compound, space group, system, functional, work function [eV]
PdGa4Al intermetallic, I4/mcm, (112) face, ML-r²SCAN, 4.29
tin silicide SnSi5, P2_1/m, (110) face, ML-r²SCAN, 4.68
Li2Hf3N4, P-3m1, (0001) surface, ML-r²SCAN, 2.62
Cs2Sc6S9, P-31m, (10-11) surface, ML-r²SCAN, 2.94
barium lanthanum niobium oxide Ba2LaNb5O15, P4/mbm, (201) face, ML-r²SCAN, 2.78
Pt2ZnGa intermetallic, P4/mmm, (211) face, ML-r²SCAN+rVV10, 4.79
(411) SrY12Co6CuAu3 surface, Im-3, -, ML-GGA-PBEsol, 3.06
platinum gold silicide Pt2AuSi4, R-3m, (0001) face, ML-r²SCAN, 4.61
RuIn3Sn2 intermetallic, Pbcn, (100) face, ML-r²SCAN, 4.25
NaMg4, Pmma, (010) surface, ML-r²SCAN+rVV10, 3.38
holmium scandium oxide Ho3ScO, Pm-3m, (110) face, ML-r²SCAN+rVV10, 3.18
Ge2Al, Pnma, (210) surface, ML-r²SCAN, 4.60
La2BiGa intermetallic, Fm-3m, (331) face, ML-GGA-PBEsol, 3.25
ZrInAu2 intermetallic, P4/mmm, (212) face, ML-r²SCAN, 4.24
(001) Ta6GeN2 surface, Amm2, -, ML-GGA-PBEsol, 4.07
GaGe3Pd28, Pm-3m, (221) surface, ML-r²SCAN, 4.89
(21-30) La6P2TeS3 surface, P6_3/m, -, ML-r²SCAN, 2.53
americium oxide Am5O7, C2/m, (20-1) face, ML-r²SCAN, 2.89
Sc4ZrN5, I4/mmm, (118) surface, ML-r²SCAN+rVV10, 2.44
TcPd, P4/mmm, (111) surface, ML-r²SCAN, 4.87
MgTiPt6 intermetallic, P4/mmm, (101) face, ML-r²SCAN, 4.66
Ag8In3 intermetallic, P2_1/m, (001) face, ML-r²SCAN, 4.29
hafnium boride Hf5B6, Cmmm, (081) face, ML-r²SCAN, 3.96
La5Cu3 intermetallic, P4/mmm, (103) face, ML-r²SCAN, 2.90
Rb3In3Zn4, P-3m1, (10-11) surface, ML-LDA, 2.81
YMnC2, P63/mmc, (0001) surface, ML-r²SCAN, 2.89
(301) DyAsSe surface, Pnma, -, ML-r²SCAN, 4.49
cesium cobalt germanide CsCo6Ge8, P6/mmm, (21-32) face, ML-r²SCAN, 3.67
yttrium manganese germanide YMn6Ge6, P6/mmm, (0001) face, ML-r²SCAN, 4.96
(0001) Cu3Te2S surface, P-3m1, -, ML-r²SCAN, 5.18
SrMn2Zn2, I4/mmm, (112) surface, ML-r²SCAN+rVV10, 3.38
ScCuBe2, P4/mmm, (102) surface, ML-r²SCAN, 3.81